Machine-learning estimates, not calculations

crystal	method	remark	work of separation [J/m²]
Pa-3 PdSb2(100) on Pn-3m SiC2N4(100)	surrogate r2SCAN+rVV10	this method failed a lab check: work of separation	1.03
cubic Xe(100)/marcasite-type OsSb₂(010) stack	surrogate r2SCAN+rVV10	-	0.21
P21/c NdPO4(010) on P63/mmc GaSe(0001)	surrogate r2SCAN+rVV10	-	0.23
cubic CuI(110)/orthorhombic Sc₂Te₃(001) stack	surrogate r2SCAN+rVV10	-	0.78
Pt(111) on Si-ended La2SiO5(010) (X1 oxyorthosilicate structure)	surrogate r2SCAN+rVV10	this method failed a lab check: a work of adhesion's change between two substrates	0.99
P-3m1 PdTe2(0001) on P-62m CaAgP(10-10)	surrogate r2SCAN+rVV10	this method failed a lab check: work of separation	1.34
TiAl3-type NbGa₃(001)/fluorite-type PtIn₂(111) stack	surrogate r2SCAN+rVV10	-	1.83
Rh(111) on In2O3(01−12) (corundum structure)	surrogate r2SCAN+rVV10	this method failed a lab check: a work of adhesion's change between two substrates	2.04
Pbcn Mo2C(111) on Cmcm TaB(010)	surrogate r2SCAN+rVV10	-	5.13
cubic Xe(111)/orthorhombic Ca₃SiO(110) stack	surrogate r2SCAN+rVV10	-	0.17
Pm-3m Ni3Ge(111) on P63/mmc MoSe2(0001)	surrogate r2SCAN+rVV10	this method failed a lab check: work of separation	1
hexagonal BN(0001)/cubic CdF₂(110) stack	surrogate r2SCAN+rVV10	-	0.35
B2 PrCd(111)/hexagonal Ti₂GaC(0001) stack	surrogate r2SCAN+rVV10	-	2.75
Pa-3 PdAs2(111) on P6/mmm MgB2(10-11)	surrogate r2SCAN+rVV10	-	2.16
hexagonal Hf₅Ge₃(0001)/rhombohedral MgAl₂Se₄(0001) stack	surrogate r2SCAN+rVV10	this method failed a lab check: work of separation	0.7
CrB-type NiB(110)/tetragonal V₈N(110) stack	surrogate r2SCAN+rVV10	-	5.82
Pm-3m TaIr3(100) on P4/nmm PbClF(001)	surrogate r2SCAN+rVV10	this method failed a lab check: work of separation	0.81
cubic CrN(100)/cubic ZnAl₂O₄(100) stack	surrogate r2SCAN+rVV10	-	2.03
orthorhombic FeAl₃Si₂(001)/TiSi₂(010) (Fddd) stack	surrogate r2SCAN+rVV10	-	2.98
tetragonal Y₂BiO₂(103)/cubic CoGa(110) stack	surrogate r2SCAN+rVV10	-	1.46
P6/mmm AlB2(10-11) on Fm-3m Ca(111)	surrogate r2SCAN+rVV10	-	2
rhombohedral Ba₃Nb₂O₈(0001)/trigonal MgCl₂(0001) stack	surrogate r2SCAN+rVV10	-	0.25
monoclinic V₂O₅(001)/rhombohedral RbLaS₂(0001) stack	surrogate r2SCAN+rVV10	-	0.49
tetragonal Nb₅Se₄(110)/trigonal CdAs₂O₆(101̄0) stack	surrogate r2SCAN+rVV10	this method failed a lab check: work of separation	1.88